Machine-learning estimates, not calculations

We ran estimated HSE06 hybrid DFT on the (Mg_Al–Sr_Al) defect complex in α-Al₂O₃ (remark: shallow levels aren't counted) and found that its transition level above valence band (+2/+1) is 0.16 eV.

When the (Fe_Zr–Oᵢ) defect complex in monoclinic ZrO₂ (P2₁/c) is calculated with ML-HSE06 hybrid DFT (remark: shallow levels aren't counted), the transition level above valence band (+2/+1) is 0.79 eV.

We ran ML-predicted HSE06 hybrid DFT on F on O's site next to interstitial vanadium (V, which isn't a vacancy) in HfO2 (Pca21) (remark: shallow levels aren't counted) and found that its transition level above valence band (-2/-3) is 5.63 eV.

We ran ML-HSE06 hybrid DFT on Pd on Si's site next to Te on Si's site in diamond cubic Si (Fd-3m) (remark: shallow levels aren't counted) and found that its transition level above valence band (+2/+1) is 0.25 eV.

When Au on C's site next to Ta on Si's site in 4H-SiC (P63mc) is calculated with surrogate HSE06 hybrid DFT (remark: shallow levels aren't counted), the transition level above valence band (0/-1) is 1.88 eV.